Estimates, from a fitted model

For each compound: ML-estimated room-temperature thermal conductivity [W m⁻¹ K⁻¹]; ML-estimated Debye temperature θ_D [kelvin]
NdOSbSe2 is 1.47 215
LiEr(MoO$_4$)$_2$ is 2.82 353
NaAg$_3$Se$_2$ (C2/m, monoclinic) is 0.357 169
Y$_3$SbO$_7$ is 2.04 534
Sc1.17Yb0.83Si2O7 is 5.1 573
Tl$_9$SbS$_6$ is 0.384 112
MgGeSb$_2$ is 6.5 233
Ge$_{10}$Au$_7$I is 11.1 185
Gd$_4$Zr$_3$O$_{12}$ (P-1, triclinic) is 2.29 474
La$_{6.97}$Nd$_{0.03}$GdO$_{12}$ is 2.69 365
Ge$_4$Te$_4$SeS$_2$ is 1.02 166
ErGa$_{3}$LiHo$_{3}$O$_{11}$ is 2.74 436
Eu$_{0.38}$Sr$_{0.62}$MnO$_3$ is 2.35 500
NaCdSb is 1.12 179
Ba$_2$LaAlS$_5$ (Cmc2$_1$, orthorhombic) is 0.84 269
VSnSb is 4.15 252
BaTeH$_4$O$_6$ is 1.22 305
SrLu$_4$Sn$_8$ is 11.2 210
Te$_3$Ru is 5.7 251
In$_{0.02}$Ga$_{0.98}$P is 45.0 437
KCaP is 2.80 299
TmCoSb is 2.38 274
LuAgI$_4$ is 0.499 111
Na$_2$TeBr$_6$ is 0.496 141
RbAl2TcHg2 is 7.3 181
EuCN$_2$ (europium(II) carbodiimide) is 6.0 288
Al$_4$HgAs$_4$Se is 3.15 294
Ce$_{0.91}$Nd$_{0.09}$O$_{1.875}$ is 8.1 447
Nb$_4$GeTe$_4$ is 1.21 228
AuP2 is 2.69 284
ZrCrAs is 5.4 404
NaAgSe is 0.78 215